Output of a DFT surrogate for possibly hypothetical materials (not simulated directly)

When ZrTaO4 [C2/m] is calculated with ML-evGW0, the predicted electronic band gap is 1.3 eV.
We ran ML-DFT-r2SCAN on LaMgNi [Pmma] and found that its predicted electronic band gap is 0.0 eV.
We ran ML-r2SCAN+U and HSE06 on 1:2 ordered perovskite barium cobalt tantalate and found that its static dielectric constant is 30.
When Co4Nb5Au [P4/mmm] is calculated with ML-DFT-r2SCAN, the predicted electronic band gap is 0.0 eV.
We ran ML-r2SCAN+rVV10 on ZnGa2GeP4 [I-4] and found that its B0 is 89 GPa.
We ran ML-r2SCAN+rVV10 with HSE06 band edges on trigonal MgBr2(0001)/cubic Ge(110) and found that its valence band offset Ev(MgBr2) − Ev(Ge) is -3.4 eV.
When crystalline CaN on amorphous SiO2 is calculated with ML-DFT-r2SCAN (remark: a learned potential made the glass), the unrelaxed work of separation is 2.3 J m-2.
We ran ML-r2SCAN+rVV10 with HSE06 band edges on a uranium interstitial in Rb2AcUSe4 [P2/m] (in the growth limit that most favours this defect) (remark: further charges may be stable) and found that its energy of defect formation with the Fermi level at the gap centre is 2.1 eV.